Values estimated by a neural network for materials that may not exist (not simulated directly)

- HfO2 [Pca21], La on Hf's site: ML-HSE06 (remark: further charges may be stable) transition level above valence band (0/-1) 0.68 eV
- amorphous Ge8As35Te28Se29 (at.%): ML-r2SCAN+D3 (remark: a learned potential made the glass) formation energy 0.02 eV/atom
- monolayer HfSe2 on Ni(111): ML-r2SCAN+rVV10 unrelaxed work of separation 1.13 J/m²
- SrBiSe2F [P4/nmm]: ML-HSE06 estimated band gap 0.93 eV
- monolayer SnS/CuZn (110): ML-r2SCAN+rVV10 with HSE06 band edges (remark: this method failed a lab check) electron barrier 0.97 eV
- NbAl2Bi2PO12 [P-31c]: ML-r²SCAN formation energy -2.24 eV/atom
- In2TeSe4 (101) [I4/m]: ML-r²SCAN surface energy 0.30 J/m2
- WN (10-10) grown on TiSi (210), lattice match 4: ML-r2SCAN+rVV10 (remark: this method failed a lab check) work of separation 1.91 J/m²
- CaPb2S3 [Immm]: ML-r2SCAN+rVV10 bulk modulus 61 GPa
- CaZnH4 [I41/a], (103) surface: ML-r²SCAN surface energy 0.48 J/m2
- rhombohedral MoS2 (0001)/Ca2SnO4 (010): ML-r2SCAN+rVV10 with HSE06 band edges valence offset (film less substrate) 1.04 eV
- CoIrZnAl [F-43m]: ML-r²SCAN plasma frequency 5.15 eV
- cubic C (100)/La2Si2O7 (011), lattice match 2: ML-r2SCAN+rVV10 with HSE06 band edges valence offset (film less substrate) 0.94 eV
- LaPtAl2 [Cmcm]: ML-r²SCAN (remark: without LO-TO splitting) highest zone-center phonon frequency 327 cm-1
- BeS (110) with a TbZn (110) overlayer: ML-r2SCAN+rVV10 with HSE06 band edges (remark: this method failed a lab check; 4f levels left out) electron barrier 1.11 eV
- amorphous As11Te10Se79 (at.%): ML-r2SCAN+rVV10 (remark: a learned potential made the glass) formation energy 0.07 eV/atom
- MgZr2O5 [P-1], (10-3) surface: ML-r²SCAN ionization energy 6.67 eV
- Mg4TiMnS8 [Cmmm]: ML-r²SCAN bulk modulus 72 GPa
- W5Si3–Si (001) interface, with interfacial Li: ML-r²SCAN interface energy 1.27 J/m²
- a-SiO2/a-HfO2 interface with Te–Ca oxide interlayer (cation ratio 75:25): ML-r²SCAN (remark: a learned potential made the glass; this method failed a lab check; the HfO2 is largely crystalline) threshold shift -0.814 V
- Ti2Ga3–F-terminated diamond (110) interface: ML-r²SCAN interface energy -3.34 J/m²
- BaAlSiF [P3m1]: ML-G0W0 with spin-orbit coupling estimated band gap 1.08 eV
- Al3Mn5 [Cmmm]: ML-r²SCAN estimated band gap 0.00 eV
- MgGe2O5 [Pbam], carbon on the oxygen site (CO): ML-DD-RSH-CAM (remark: further charges may be stable) transition level above valence band (0/-1) 4.33 eV